Compound & Symmetry & Method & Plasma frequency [eV] \\
\hline
CaLaMg4Rh2 & R3m & ML-r²SCAN & 3.30 \\
Mn₃PtB₃ & Cmcm & ML-r²SCAN & 3.13 \\
CaPdAu₂ & R3̄m & ML-r²SCAN & 4.55 \\
YbPt₂Si₂ & I4/mmm & ML-r²SCAN & 4.36 \\
Y₃Si₂Sn₃ & Cmcm & ML-r²SCAN & 3.02 \\
YZr₂Sn & Cmcm & ML-r²SCAN & 2.26 \\
Ba₈Bi₅Te & I4̄ & ML-r2SCAN+rVV10 & 1.28 \\
Ni₂MnIr₂ & I4/m & ML-r²SCAN & 2.99 \\
La₃Si₃GePdPt₆ & I4̄2m & ML-r²SCAN & 3.52 \\
V₆Sn₂C & P6̄2m & ML-r²SCAN & 1.73 \\
SrPdPt₂Ge₂ & P3̄m1 & ML-r²SCAN & 5.76 \\
YSc₁₀AlIn₁₂ & Immm & ML-r²SCAN & 3.00 \\
Cu₂NiSe₂ & Ibam & ML-r²SCAN & 2.52 \\
LaSiGePdPt & P4/nmm & ML-r²SCAN & 4.63 \\
ordered Ba₁.₇₅Sr₅.₂₅Mg & R3̄m & ML-r²SCAN & 1.21 \\
Ta7B2 & Pmmm & ML-r²SCAN & 3.36 \\